Estimates for ideal, clean interfaces

P63/mmc MoSe2(0001) on R-3m RbErO2(0001) / surrogate r2SCAN+rVV10 / work of separation 0.3 J/m²